Predictions of a model fitted to DFT for real and hypothetical materials

Bi$_{3}$GeS$_{6}$ [R$\bar{3}$] was studied in ML-DFT (r2SCAN) (remark: without LO-TO splitting), where its highest zone-center phonon frequency equals 331 cm-1.

Within ML-r²SCAN+U and HSE06, Rb$_{2}$MnU$_{3}$O$_{11}$ [R$\bar{3}$c] is found to have an electronic permittivity of 4.21.

Ta$_{12}$Nb$_{4}$Co$_{2}$SiC$_{12}$ [P3] was studied in ML-DFT (r2SCAN), where its plasma frequency equals 2.11 eV.

The (001) surface of Rb2Sb2TeSe7 [P-1] was studied in ML-r²SCAN+rVV10, where its surface energy equals 0.22 J/m2.